Surrogate-model predictions

ScPt3(100)/Sr3SnO(100) interface by ML-r2SCAN+rVV10 => interfacial work of separation 2.47 J m-2
P63/mmc Cr2AlC(10-10) on P-4m2 AlGaAs2(100) [zincblende (110)] by ML-r2SCAN+rVV10 (remark: this method failed a lab check: work of separation) => interfacial work of separation 1.15 J m-2
Ru(0001)/Nb-terminated NbB2(0001) interface by ML-r2SCAN+rVV10 (remark: this method has passed no lab check, and failed one on pairs that react) => interfacial work of separation 6.07 J m-2
V3B4(112)/hexagonal CdSe(10-10) interface by ML-r2SCAN+rVV10 (remark: this method failed a lab check: work of separation) => interfacial work of separation 1.37 J m-2
CuAl(001)/Ba2ZnN2(001) interface by ML-r2SCAN+rVV10 (remark: this method failed a lab check: work of separation) => interfacial work of separation 1.45 J m-2
HoHg(111)/YbIn(111) interface by ML-r2SCAN+rVV10 => interfacial work of separation 2.64 J m-2
Ru7B3(11-20)/HfMo2(110) interface by ML-r2SCAN+rVV10 => interfacial work of separation 5.71 J m-2
Pnma NaMgF3(101) on Pna21 ZnGeN2(010) by ML-r2SCAN+rVV10 => interfacial work of separation 1.42 J m-2
Nb4AlC3(0001)/Pd2Si(11-21) interface by ML-r2SCAN+rVV10 => interfacial work of separation 3.95 J m-2
ZrB2(10-11)/CoSi2(110) interface by ML-r2SCAN+rVV10 => interfacial work of separation 3.58 J m-2
LaGaO3(001)/YScO3(100) interface by ML-r2SCAN+rVV10 => interfacial work of separation 2.94 J m-2
CdSnP2(100)/BeTe(110) interface by ML-r2SCAN+rVV10 => interfacial work of separation 0.51 J m-2